Estimated by a model fitted to DFT

* Si, La-In pair (La$_\text{Si}$–In$_\text{Si}$): ML-predicted HSE06 E$_{bind}$ (In$_\text{Si}^{×}$ + La$_\text{Si}^{••}$ -> (In$_\text{Si}$–La$_\text{Si}$)$^{••}$, positive = bound) 1.5 eV